This document contains no calculations or measurements, only machine-learned estimates of what each named method would give. Some random noise has been added.

Using ML-estimated r2SCAN, we find that the interfacial segregation energy for interstitial F in the interfacial region of TaNi2Ga/Si(110) (remark: an idealized interface) is -0.9 eV.
The predicted interfacial segregation energy (energy at the preferred interface site, taking the semiconductor interior as zero) for the Sn_Ge substitutional defect at the buried interface of Pt3Si-covered Ge(111) (remark: an idealized interface), using ML-estimated r2SCAN, is -0.06 eV.
The entry for the P-on-Si substitution at the interface of Tl on Si(001) (remark: an idealized interface) records the ML-estimated r2SCAN segregation energy (minimum dopant energy over interface sites minus its energy within the semiconductor) as about -0.77 eV.
Method: ML-estimated r2SCAN; property: segregation energy (minimum dopant energy over interface sites minus its energy within the semiconductor); structure: a substitutional Be atom at the interface of SiGe(001) with an overlayer of TaSn2 (relaxed from COD 1527604) (remark: an idealized interface); value: about -1.3 eV.
The ML-estimated r2SCAN data give the interface segregation energy (lowest-energy interface site minus semiconductor bulk site) for the N interstitial located at the Si(111)/Yb boundary (remark: an idealized interface) as -2.83 eV.
ML-estimated r2SCAN predicts the segregation energy per atom (most stable interface position minus a position inside the semiconductor) for one Cl atom in an interstitial position at the junction of Zr2Si and SiGe(110) (remark: an idealized interface) to be -2.7 eV.
When the C interstitial located at the Ge(001)/Ta boundary (remark: an idealized interface) is treated with ML-estimated r2SCAN, the dopant segregation energy (best interface site relative to the semiconductor interior, negative if the interface is preferred) is -5.9 eV.
Next is the Cu (fcc)/Si(001) heterointerface hosting one Mg atom in place of a host Si atom (remark: an idealized interface), where ML-estimated r2SCAN puts the segregation energy (dopant energy at the best interface site minus that inside the semiconductor) at -2.4 eV.
The ML-estimated r2SCAN number for the interfacial dopant segregation energy of TaCr2 on Si(111) with the Ge_Si substitutional defect at the interface (remark: an idealized interface) is about 0.2 eV.
